Approximate values from a learned model for possibly hypothetical materials (not simulated directly):

Ag(001) on YPO4(100) (zircon structure) by ML-r2SCAN+rVV10 with HSE06 band edges -> electron barrier height 3.43 eV
NaTaO3/YInO3 interface on a (001) SrTiO3 substrate by an ML model of a dielectric-dependent hybrid + spin-orbit coupling (remark: this method failed a lab check) -> valence band step from YInO3 to NaTaO3 -0.51 eV
Fm-3m Al(100) on P-3m1 La2O2S(0001), fit 3 by ML-r2SCAN+rVV10 with HSE06 band edges (remark: this method failed a lab check) -> electron barrier height 0.86 eV
wurtzite-kesterite Cu2ZnSiS4, indium atom occupying a silicon lattice site (InSi) by ML-r2SCAN with HSE06 band edges (remark: further charges may be stable) -> trap level Et − Ev (0/−1) 0.26 eV
glassy Mg0.68La0.32O1.16 by ML-r2SCAN with HSE06's shift (remark: a learned potential made the glass; this method failed a lab check) -> estimated optical band gap Eg from the Tauc plot 4.95 eV
YZr3Co8 (R3m, #160), (11-20)-oriented surface by ML-r²SCAN -> E_vac − EF 3.92 eV
Tb5Mo30Se24S16 (Cmmm, #65) by ML-r2SCAN+rVV10 -> enthalpy of formation -0.93 eV atom⁻¹
NbS2 contact to PbI2 monolayer by ML-r2SCAN+rVV10 with HSE06 band edges (remark: this method failed a lab check) -> electron barrier height 1.93 eV
La(111) on LaAlO3(10−14) by ML-r2SCAN+rVV10 (remark: this method failed a lab check) -> reversible work per unit area to separate the interface into two free surfaces 1.61 J/m²
Cs2MnS2 (Ibam, #72) by ML-r2SCAN+rVV10 -> shear modulus G 8.4 GPa
Bi(0001) on C-ended Ti3AlC(001) (antiperovskite structure) by ML-r2SCAN+rVV10 (remark: this method failed a lab check) -> reversible work per unit area to separate the interface into two free surfaces 1.12 J/m²
K4Cu2Te2S (Pbcn, #60), temperature: 300 by ML-r²SCAN -> isotopically pure average lattice thermal conductivity at 300 K (r2SCAN, BTE) 0.63 W/mK
NdSe (I4mm, #107) by ML-r²SCAN -> shear modulus G 36.6 GPa
solid solution of magnesium in tantalum at a temperature of 900 K by ML-r²SCAN -> free energy of solute segregation to grain boundaries -0.62 eV
Tutton's salt Cs2Mn(SO4)2·6H2O by ML-r2SCAN+U -> shear modulus G 8.6 GPa
LiCa2Pd3 (P3m1, #156) by ML-GGA-PBEsol -> room-temperature resistivity 9.1 uOhm cm
HfGa3 on BeTe(001) by ML-r2SCAN with HSE06 band edges (remark: this method failed a lab check) -> electron barrier height 1.68 eV
R-3m KLuS2(0001) on P42/mnm MgF2(100) by ML-r2SCAN+rVV10 with HSE06 band edges -> valence band step from MgF2 to KLuS2 7.04 eV
AlGaAs (Al fraction 0.875)/Al0.9375Ga0.0625As0.8125Sb0.1875 interface on a (110) GaAs substrate by ML-HSE06 + spin-orbit coupling (remark: this method failed a lab check) -> conduction band step from Al0.875Ga0.125As to Al0.9375Ga0.0625As0.8125Sb0.1875 -0.15 eV
Li2Ti4N5 (I4mm, #107) by ML-r²SCAN -> shear modulus G 154 GPa
Ba2AuCuSb2 (P-6m2, #187) by ML-HSE -> estimated bandgap 0.05 eV
glassy SiTaTiOxNy (Si:Ta:Ti = 67:23:10, O:N = 81:19) by an ML model of a learned potential -> specific mass 3.69 g/cm3
FeCo2O5 (Pbam, #55) by ML-HSE -> high-frequency dielectric constant 7.85
Ti3Ga on AlGaN2(0001) by ML-r²SCAN -> interface energy E_int -1.61 J/m²
β-(Al0.625Ga0.375)2O3/β-Al1.25In0.5Ga0.25O3 interface on a (−201) β-AlGaO3 substrate by an ML model of a dielectric-dependent hybrid + spin-orbit coupling (remark: this method failed a lab check) -> conduction band step from β-Al1.25Ga0.75O3 to β-Al1.25In0.5Ga0.25O3 -0.57 eV
EuB3O6 (P21/c, #14), silicon atom occupying a boron lattice site (SiB) by ML-DD-RSH-CAM (remark: further charges may be stable) -> trap level Et − Ev (+1/0) 3.96 eV
SiGe (Ge fraction 0.75)/CdMgS (Cd fraction 0.125) interface on a (110) InP substrate by ML-HSE06 + spin-orbit coupling (remark: this method failed a lab check) -> conduction band step from Si0.25Ge0.75 to Cd0.125Mg0.875S 0.62 eV
Ti4O5(100) [I4/m] on top of HfZrO4(001) [P-1] [baddeleyite (001)] by ML-r2SCAN+rVV10 with HSE06 band edges (remark: this method failed a lab check) -> electron barrier height 0.87 eV
Zr3RhPd2 (Cmmm, #65) by ML-r²SCAN -> estimated bandgap 0.00 eV
glassy La0.74P0.18Ba0.08O1.64 by ML-r2SCAN with HSE06's shift (remark: a learned potential made the glass; this method failed a lab check) -> estimated optical band gap Eg from the Tauc plot 5.19 eV
CaCdSe2 (R-3m, #166) by ML-r²SCAN -> shear modulus G 29.7 GPa
Al(001) on Ca-ended CaZrO3(010) (orthorhombic perovskite structure) by ML-r2SCAN+rVV10 with HSE06 band edges -> electron barrier height 0.98 eV